Estimated by a model fitted to DFT

Compound; Space group; Case; Functional; Remark; Result
zircon-type HfSiO4; -; Zn on Hf's site next to a vacancy of Si; surrogate HSE06; shallow levels aren't counted; ε(-3/-6) referenced to the valence band edge 3.65 eV
c-In2O3; -; nearest-neighbor pair of a Fe atom at an interstitial site and Ge on the In site; ML-estimated HSE06; -; binding energy of the pair in charge state +2 -0.13 eV
wurtzite ZnO; -; Si on the Zn sublattice with the Mo-on-Zn substitution as its nearest neighbour; ML-predicted HSE06; -; complex binding energy, Mo_Zn(+2) + Si_Zn(+2) → Mo_Zn–Si_Zn(+4) -1.79 eV
4H-SiC; P63mc; C at an interstitial site in the first coordination shell of one Te atom in place of a host C atom; surrogate HSE06; shallow levels aren't counted; transition level above valence band (0/-1) 3.12 eV
zinc-blende ZnTe; -; Zr substituting for Zn next to the S_Te substitutional defect; ML-HSE06; shallow levels aren't counted; +2/0 thermodynamic level (from VBM) 1.16 eV
bulk 2H-MoS2; -; Hf_Mo-Ni_i complex; ML-estimated HSE06; -; binding energy for Hf_Mo(-1) + Ni_i(+1) → Hf_Mo–Ni_i(0) 0.87 eV
BAs; F-43m; vacancy-mediated Li diffusion, zinc-blende, on B's site, paired with a vacancy of B, charge -3; ML-HSE06; -; activation energy for migration 3.58 eV
monoclinic HfO2; -; As on O's site next to Re on Hf's site; surrogate HSE06; -; binding energy (positive if they attract) (As_O(0) + Re_Hf(+2) → As_O–Re_Hf(+2)) 1.59 eV